Approximate values from a learned model for materials that may not exist:

When the interface of Ga0.4375In0.5625As with CdS grown on GaSb(001) is calculated with ML-HSE06+SOC (remark: this method failed a lab check), the electron barrier from the first layer into the second is 0.32 eV.
We ran ML-HSE06+SOC on the interface of InAs with Hg0.375Mg0.625Se0.8125Te0.1875 grown on InAs(001) (remark: this method failed a lab check) and found that its electron barrier from the first layer into the second is 0.52 eV.
We ran ML-HSE06+SOC on the interface of GaSb0.625As0.375 with AlSb0.875As0.125 grown on InP(001) (remark: this method failed a lab check) and found that its electron barrier from the first layer into the second is 0.29 eV.
When the interface of In0.1875Al0.6875Ga0.125N with Ga0.9375In0.0625N grown on GaN(0001) is calculated with ML-HSE06+SOC (remark: this method failed a lab check), the electron barrier from the first layer into the second is -0.40 eV.